# Values estimated by a neural network (not calculations)

Ir2Mg5La (0 1 0) in Immm
functional: ML-r²SCAN
γ_surf: 0.95 J m-2

CaRhGa3 in Pm-3n, (321) surface
functional: ML-r²SCAN
γ_surf: 1.14 J m-2

Mg2IrZn8 in P4/mmm, (113) surface
functional: ML-r²SCAN
γ_surf: 1.03 J m-2

ZnCuTe2 (1 0 3) in I-42d
functional: ML-r²SCAN
γ_surf: 0.43 J m-2

Ga7AgBa2 (0 0 1) in P-4m2
functional: ML-r²SCAN
γ_surf: 0.87 J m-2

Zr5ScN3 (2 0 1) in Cmmm
functional: ML-r²SCAN
γ_surf: 1.94 J m-2

Cu2Ca3O4I2 (1 0 2) in I4/mmm
functional: ML-r²SCAN
γ_surf: 0.66 J m-2

Zr4CBi2N in P-3m1, (10-10) surface
functional: ML-r²SCAN
γ_surf: 1.08 J m-2

C2H7B7Sb2ICl (1 0 -1) in P2_1/c
functional: ML-r²SCAN
γ_surf: 0.04 J m-2

Ba2MgWO6 in C2/m, (110) surface
functional: ML-r²SCAN
γ_surf: 1.16 J m-2

Sn2HfGe (1 0 1) in I4/mmm
functional: ML-PBEsol
γ_surf: 0.81 J m-2

Mg7ScU8As8N8 in P4/nmm, (101) surface
functional: ML-r²SCAN
γ_surf: 1.16 J m-2